Approximate values from a learned model (not first-principles results):

[ML-r²SCAN+rVV10 and r²SCAN] AgBi5Te8 in F-43m: max. shear d coefficient = 3.8 pC/N
[ML-r²SCAN+rVV10 and r²SCAN] Na3Ba3GaP4 in P213: max. shear d coefficient = 9.2 pC/N
[ML-DFT (r2SCAN)] Bi2CaP2O9 in Cmc21: max. shear d coefficient = 37 pC/N
[ML-PBEsol+U] Cd6Pb4O5F15 in Cc: max. shear d coefficient = 9.3 pC/N